Machine-learning estimates, not calculations

We ran estimated r2SCAN+rVV10 on I4/mcm Pt3Ge(211) on top of I4/mcm TiSb2(112) and found that its interface separation energy is 2.63 J/m2.